ML-DFT-r2SCAN predicts that LaZr3Ta3Ga3Sn3Au [I4mm] has a fraction of daylight transmitted by a 10-nm-thick film of 23 %.
ML-DFT-r2SCAN predicts that La12Co5Ge [Immm] has a fraction of daylight transmitted by a 10-nm-thick film of 20 %.
ML-DFT-r2SCAN gives CeInPt4 [F-43m] a fraction of daylight transmitted by a 10-nm-thick film of 16 %.
ML-DFT-r2SCAN gives SrY3S4 [I4/mmm] a fraction of daylight transmitted by a 10-nm-thick film of 86 %.
ML-DFT-r2SCAN gives Zn9Cu2Ni4IrPt2 [R-3] a fraction of daylight transmitted by a 10-nm-thick film of 29 %.
ML-DFT-r2SCAN gives Ta14NbRu [Cmmm] a fraction of daylight transmitted by a 10-nm-thick film of 26 %.
ML-DFT-r2SCAN predicts that La2Ag4GeSi3 [P-4m2] has a fraction of daylight transmitted by a 10-nm-thick film of 25 %.
ML-DFT-r2SCAN predicts that Sn7Au2 [P-62m] has a fraction of daylight transmitted by a 10-nm-thick film of 13 %.
ML-r2SCAN+rVV10 predicts that La6Mg3Hg2Sb7 [P-43m] has a fraction of daylight transmitted by a 10-nm-thick film of 33 %.
ML-DFT-r2SCAN predicts that La2Ir4Pt2Ge [I4/mmm] has a fraction of daylight transmitted by a 10-nm-thick film of 21 %.
ML-DFT-r2SCAN gives Ca2Ir5Ge2 [P4/mmm] a fraction of daylight transmitted by a 10-nm-thick film of 20 %.
ML-DFT-r2SCAN predicts that La3Pt6Al5 [Immm] has a fraction of daylight transmitted by a 10-nm-thick film of 31 %.
ML-DFT-r2SCAN gives Hf3Mg3Ta2Ga7Pd3Pt16 [Immm] a fraction of daylight transmitted by a 10-nm-thick film of 22 %.
ML-DFT-r2SCAN gives Ca2Tc3Sn4Rh3 [R3m] a fraction of daylight transmitted by a 10-nm-thick film of 23 %.
ML-DFT-r2SCAN gives Ba3Mg2VCuRe [P-6m2] a fraction of daylight transmitted by a 10-nm-thick film of 34 %.
ML-DFT-r2SCAN gives Ru5Si [Cmmm] a fraction of daylight transmitted by a 10-nm-thick film of 9 %.
ML-DFT-r2SCAN predicts that NdIrGe [Pnma] has a fraction of daylight transmitted by a 10-nm-thick film of 30 %.
ML-DFT-r2SCAN gives Ni4PdPt [F-43m] a fraction of daylight transmitted by a 10-nm-thick film of 19 %.
ML-DFT-r2SCAN predicts that PuMg3 [Pm-3m] has a fraction of daylight transmitted by a 10-nm-thick film of 30 %.
ML-r2SCAN+rVV10 predicts that Ba4PdN [C2/m] has a fraction of daylight transmitted by a 10-nm-thick film of 54 %.
ML-DFT-r2SCAN gives YTi2Zn9 [Cmcm] a fraction of daylight transmitted by a 10-nm-thick film of 25 %.
ML-DFT-r2SCAN predicts that Sc2Rh2Si2C [C2/m] has a fraction of daylight transmitted by a 10-nm-thick film of 27 %.
ML-DFT-r2SCAN predicts that Y5Mg11 [Immm] has a fraction of daylight transmitted by a 10-nm-thick film of 30 %.
ML-DFT-r2SCAN gives YbCeIr4 [Fd-3m] a fraction of daylight transmitted by a 10-nm-thick film of 14 %.